Formula  Symmetry  Theory  Static relative permittivity
Ga4Sb2O9  Pbam  ML-r²SCAN, with HSE06's ε∞  13.3